CaY2Te4 in Cmcm, interstitial H by ML-hybrid DFT (HSE06) (remark: further charges may be stable) => ε(1+/0) − E_v 0.96 eV
Ga2CuAgO4 in P-6m2, Ga-site P by ML-r2SCAN with HSE06 band edges (remark: further charges may be stable) => ε(1+/0) − E_v 1.40 eV
Pd3P2S8 in P-3m1, interstitial H atom by ML-DD-RSH-CAM (remark: further charges may be stable) => ε(1+/0) − E_v 2.21 eV
Si2SeS3 in Cm, Se-site N by ML-r2SCAN+rVV10 with HSE06 band edges (remark: further charges may be stable) => ε(1+/0) − E_v 0.27 eV